{"compound": "Nb2ZnSr3O9(01-12)", "space_group": "P-3m1, No. 164", "system": "from the bulk band edges", "method": "ML-HSE06", "VBM depth below vacuum [eV]": 6.7}
{"compound": "NiBa2Si2O7(001)", "space_group": "P-42_1m, No. 113", "system": "from the bulk band edges", "method": "ML-r2SCAN", "VBM depth below vacuum [eV]": 2.5}
{"compound": "Sr2NiN2", "space_group": "I4/mmm", "system": "(101) surface, from the bulk band edges", "method": "ML-HSE06", "VBM depth below vacuum [eV]": 2.6}
{"compound": "Y3AsO7(20-1)", "space_group": "P2_1/m, No. 11", "system": "from the bulk band edges", "method": "ML-r²SCAN+U", "VBM depth below vacuum [eV]": 6.6}
{"compound": "Zr7Mg2O16(14-50)", "space_group": "R-3, No. 148", "system": "from the bulk band edges", "method": "ML-r2SCAN", "VBM depth below vacuum [eV]": 7.1}
{"compound": "NiTe2O5", "space_group": "Cc", "system": "(010) surface, from the bulk band edges", "method": "ML-r2SCAN", "VBM depth below vacuum [eV]": 6.5}
{"compound": "Ba3Si2P4(10-1)", "space_group": "C2/c, No. 15", "system": "from the bulk band edges", "method": "ML-r²SCAN+rVV10", "VBM depth below vacuum [eV]": 3.3}
{"compound": "ZnErKO3(100)", "space_group": "Cmcm, No. 63", "system": "from the bulk band edges", "method": "ML-r2SCAN", "remark": "4f levels left out", "VBM depth below vacuum [eV]": 4.6}
{"compound": "BiYO3", "space_group": "Pnma", "system": "(010) surface, from the bulk band edges", "method": "ML-HSE06", "VBM depth below vacuum [eV]": 5.2}
{"compound": "SrFeP2O8(001)", "space_group": "C2/m, No. 12", "system": "from the bulk band edges", "method": "ML-r²SCAN+U", "VBM depth below vacuum [eV]": 4.6}
{"compound": "CoCs3O3(010)", "space_group": "Cmcm, No. 63", "system": "from the bulk band edges", "method": "ML-r²SCAN+U", "VBM depth below vacuum [eV]": 2.5}
{"compound": "BiFeO3", "space_group": "Pnma", "system": "(100) surface, from the bulk band edges", "method": "ML-HSE06", "VBM depth below vacuum [eV]": 6.5}